Rough figures, taken from calculations and perturbed at random

{"compound": "polar orthorhombic HfO2", "system": "diffusing Cu interstitials [+1]", "method": "approximate r2SCAN", "hopping barrier for long-range diffusion (along [0 0 1]) [eV]": 0.98}